# Output of a DFT surrogate for materials that may not exist (not calculations)

According to ML-r2SCAN + SOC, N16H10F2O3 (P2) has a VB spin-splitting coefficient α of 0.0546 eV Å.
At the ML-r2SCAN with HSE06's shift level, non-crystalline Al-B-Si-O (cation ratio Al:B:Si = 68:24:8) (remark: a learned potential made the glass; this method failed a lab check) shows an index of refraction at 633 nm of 1.615.